rhombohedral Ga3 In1 Ir2 Sb2 (R-3m, No. 166) / ML-DFT (r2SCAN) / best-axis ρλ: 15 ×10⁻¹⁶ Ω m²